- In0.5625Ga0.4375P/GaAs0.9375Sb0.0625 heterostructure, strained to AlAs (001): ML-HSE06 + SOC (remark: this method failed a lab check) Ec(second layer) - Ec(first layer) -0.2 eV